Surrogate-model predictions for possibly hypothetical materials (not calculations)

Calculations on hexagonal NaNiBr3 in P63/mmc, #194 with ML-r²SCAN+U+rVV10 yield a F_vib(600 K) of -216 meV per atom.
With ML-r2SCAN, we obtain for triclinic LiY2Cu2BS6 in P-1, #2 a F_vib(600 K) of -116 meV per atom.
With ML-r2SCAN, we obtain for triclinic Na2PdIrF8 in P-1, #2 a F_vib(600 K) of -100 meV per atom.
Calculations on trigonal BiZrSbO6 in P-31c, #163 with ML-r2SCAN yield a F_vib(600 K) of -63 meV per atom.
With ML-r2SCAN, we obtain for triclinic Ag6LaF12 in P-1, #2 a F_vib(600 K) of -168 meV per atom.
Calculations on monoclinic AtSc(SO4)2 in C2/m, #12 with ML-r2SCAN yield a F_vib(600 K) of -27 meV per atom.
Calculations on SrLaF5 in Cmce with ML-r2SCAN yield a F_vib(600 K) of -113 meV per atom.
With ML-r2SCAN, we obtain for orthorhombic Sr2Lu2O5 in Cmc21, #36 a F_vib(600 K) of -94 meV per atom.
Calculations on monoclinic In3Si3Ag3Te4Se8 in Cc, #9 with ML-r²SCAN+rVV10 yield a F_vib(600 K) of -202 meV per atom.
Calculations on rhombohedral AlRhF6 in R-3, #148 with ML-r²SCAN+U yield a F_vib(600 K) of -39 meV per atom.
With ML-r2SCAN, we obtain for trigonal ZnSbAsO6 in P-31c, #163 a F_vib(600 K) of -22 meV per atom.
Calculations on cubic Tl6Al2Te in Fm-3m, #225 with ML-r2SCAN yield a F_vib(600 K) of -295 meV per atom.
Calculations on SrCoVGaO5 in C2 with ML-r²SCAN+U yield a F_vib(600 K) of -58 meV per atom.
Calculations on Pb3V2O9 in P21/m with ML-r2SCAN yield a F_vib(600 K) of -92 meV per atom.
With ML-r²SCAN+rVV10, we obtain for cubic Ba4TiP4 in P-43n, #218 a F_vib(600 K) of -183 meV per atom.
Calculations on orthorhombic MgCaCuO3 in Imma, #74 with ML-r2SCAN yield a F_vib(600 K) of -48 meV per atom.
With ML-r²SCAN+rVV10, we obtain for orthorhombic In3Sb2Te30P10Au5 in Pmn21, #31 a F_vib(600 K) of -221 meV per atom.
Calculations on BaCa2P3 in Cmm2 with ML-r²SCAN+rVV10 yield a F_vib(600 K) of -142 meV per atom.
Calculations on cubic Cs2AgGaF6 in Fm-3m, #225 with ML-r²SCAN+rVV10 yield a F_vib(600 K) of -155 meV per atom.
Calculations on tetragonal caesium tetrafluoroargentate(III) (CsAgF4) in I4/mcm, #140 with ML-r2SCAN yield a F_vib(600 K) of -163 meV per atom.
With ML-r2SCAN, we obtain for PbAs2O4 in P21/c a F_vib(600 K) of -94 meV per atom.
With ML-r²SCAN+U, we obtain for CaTe10O15 in Cmce a F_vib(600 K) of -97 meV per atom.
Calculations on trigonal Sn(NO3)2 in P-3m1, #164 with ML-r2SCAN yield a F_vib(600 K) of -27 meV per atom.
With ML-r2SCAN, we obtain for hexagonal UAuGa in P-62m, #189 a F_vib(600 K) of -230 meV per atom.
Calculations on cubic Pd2Ga2O7 in Fd-3m, #227 with ML-r2SCAN yield a F_vib(600 K) of -22 meV per atom.
Calculations on orthorhombic ScZn2 in Imma, #74 with ML-r2SCAN yield a F_vib(600 K) of -162 meV per atom.
With ML-r²SCAN+rVV10, we obtain for Ca2SnO4 in Ama2 a F_vib(600 K) of -59 meV per atom.
Calculations on hexagonal SrSnSi3O9 in P-6c2, #188 with ML-r2SCAN yield a F_vib(600 K) of -7 meV per atom.
Calculations on Ca3Cr3(PO4)4 in P-1 with ML-r²SCAN+U yield a F_vib(600 K) of -15 meV per atom.
With ML-r2SCAN, we obtain for rhombohedral KMg12Si4O18(SO4)2F in R-3m, #166 a F_vib(600 K) of 1 meV per atom.
With ML-r2SCAN, we obtain for tetragonal Ca12Th2Mg2CuH6O22 in P4, #75 a F_vib(600 K) of -24 meV per atom.
Calculations on tetragonal Ag2InBS4 in I-4, #82 with ML-r2SCAN yield a F_vib(600 K) of -139 meV per atom.